These calculated values have been blurred a little, so none is exact

bulk 2H-WS2, one H atom in an interstitial position immediately neighbouring an empty W lattice site by approximate HSE06 → ε(-1/-2) referenced to the valence band edge 1 eV
wurtzite AlN, lithium replacing an aluminum atom by approximate HSE06 → transition level for 0/-1 relative to the VBM 0.9 eV
low quartz (SiO2), complex of a C_O substitution and fluorine replacing an oxygen atom by approximate HSE06 (remark: C_O–F_O(0) has rearranged away from the named sites; C_O–F_O(-1) has rearranged away from the named sites) → location of ε(0/-1) above the valence band edge 4.59 eV
corundum (Al2O3), N on the O site next to a H atom at an interstitial site by approximate HSE06 → +2/+1 thermodynamic level (from VBM) 0.91 eV